{"formula": "film of amorphous Y0.8Gd0.2O1.5 on GaN", "xc": "ML-r2SCAN with hybrid band edges", "remark": "a learned potential made the glass; this method failed a lab check", "electron barrier [eV]": 1.35}